# Predictions of a model fitted to DFT for materials that may not exist (not calculations)

triclinic Ti$_{3}$Ge$_{4}$Sb$_{2}$O$_{19}$ (No. 2) was studied in ML-r²SCAN+rVV10, where its ΔH$_{f}$ equals -2.3 eV/atom.
Within ML-r²SCAN+rVV10, C8H6N2O5W (P-1) is found to have an effective mass of holes of 8 m_e.